Surrogate-model predictions

crystal & method & remark & ideal work of separation (W_sep) [J m⁻²] \\
\hline
Pmmn Ag3Sn(001) on I4/mcm CuAl2(101) & ML-r²SCAN+rVV10 & - & 1.79 \\
Pnma Pt2Ge3(100) on R-3m Ba3Nb2O8(0001) & ML-r²SCAN+rVV10 & this method failed a lab check: work of separation & 0.71 \\
Pd3Te2(010) covered by WC(10-10) & ML-r²SCAN+rVV10 & - & 2.53 \\
Fm-3m TaC(100) on Fm-3m Li3Sb(110) & ML-r²SCAN+rVV10 & this method failed a lab check: work of separation & 1.13 \\